## F5IrK (Cm, No. 8)
ML-r²SCAN results
hole effective mass: 10 m₀

## Al2GeNi2S5Se (P3m1, No. 156)
ML-r²SCAN results
hole effective mass: 1.8 m₀

## RbLiSeO4 (P63)
ML-r²SCAN results
hole effective mass: 9 m₀

## As3YZn3 (P21/c, No. 14)
ML-r2SCAN+rVV10 results
hole effective mass: 0.4 m₀

## K5O6Re (C2/m, No. 12)
ML-r²SCAN results
hole effective mass: 12 m₀

## Li3HTe (Pm-3m)
ML-r²SCAN results
hole effective mass: 0.6 m₀

## Cl8Na2NpPu (P2/m, No. 10)
ML-r2SCAN+U+rVV10 results
hole effective mass: 15 m₀

## AgAlBaGeS9Te4 (P-1, No. 2)
ML-r2SCAN+rVV10 results
hole effective mass: 1.6 m₀

## Fr2NbOCl5 (I4mm)
ML-r2SCAN+rVV10 results
hole effective mass: 2.8 m₀

## Be2CoO6W (P21/c, No. 14)
ML-r2SCAN+U results
hole effective mass: 8 m₀

## DyO7P2Rb (P21/c, No. 14)
ML-r²SCAN results
hole effective mass: 11 m₀

## BCl2H4NaZn (P21/m, No. 11)
ML-r²SCAN results
hole effective mass: 4 m₀